Calculated results with some random noise added

[approximate HSE06] monoclinic HfO2, complex of one S atom in place of a host O atom and a single Ti atom replacing Hf at nearest-neighbour separation: binding energy of the -2 complex = 0.51 eV